# Values estimated by a neural network for real and hypothetical materials

At the ML-r2SCAN+rVV10 level, a film of tetragonal BaTiO3(110) on AlN(11-20) (remark: this method failed a lab check) shows an interfacial work of separation of 1.70 J/m².
According to an ML model of a learned potential, amorphous Te55Si32Se13 has a ρ of 4.04 g cm⁻³.
According to ML-DFT (r2SCAN), amorphous Nb2O5/Ta2O5-doped TeO2 (16 mol% Nb2O5 and 2.4 mol% Ta2O5) (remark: a learned potential made the glass) has a total dielectric constant (electronic + ionic) of 25.8.
At the ML model of the study of a defect (r2SCAN, against HSE06's band edges) level, the H interstitial (H_i) in silicon carbide (F-43m, #216) (remark: further charges may be stable) shows a mid-gap defect formation energy in the most favourable chemical-potential limit of 2.38 eV.
At the ML-r2SCAN, quasi-harmonic to first order level, MgRh2Te4 (C2/m) shows a r2SCAN-calculated average linear thermal expansivity at room temperature of 13.7 ppm/°C.
According to ML-DFT (r2SCAN), Cu in dilute solid solution in fcc platinum has a solution energy relative to the elemental solute of -0.45 eV.
According to ML-DFT (r2SCAN), Pd2In2BaClF22 (P1, #1) has an estimated energy gap of 0.61 eV.
According to ML-HSE06, on the structure from r2SCAN+U, OsSr3As5O18 (R32, #155) has an electronic part of the relative permittivity (ε_el) of 3.13.